Estimates, from a fitted model

compound | ML-estimated band gap [electron volts]
BaCd2GeSe4 is 1.97
BaAl1.9Fe0.1B2O7 is 4.43
Cs1.98K0.02AgBiBr6 is 2.14
BiO5Zn2 is 2.32
ZnDyCuS2.7Te0.3 is 1.93
PdSeO is 1.08
TlGd0.9Bi0.1Te4 is 0.48
KB3P2O0.5S9.5 is 3.41
In4O12Si3 is 4.72
BaGa6Mg6S16 is 3.62
Eu2Ge2NiOSe6 is 1.58
Ho3O5Rb is 5.19
SnSe0.4S1.6O6 is 4.12
CsP0.5As0.5O3 is 5.47
La0.85Ga0.15BS3 is 2.88
hexagonal ZnS0.95O0.05 (space group P6_3mc, #186) is 3.45
Mn0.06Co2.94O4 is 1.51
Cu3VS3.4Te0.6 is 1.24
Se3H2O7 is 4.50
Se3Sr is 1.55
K3La0.97Ce0.03P2O8 is 7.54
Zn0.032Cd0.768In2.1Ag0.1Te4 is 1.04
Ag0.4Tl1.6In2SeS3 is 1.84
hexagonal Sr2.94Ba0.06BTaO7 (space group P6_3mc, #186) is 4.45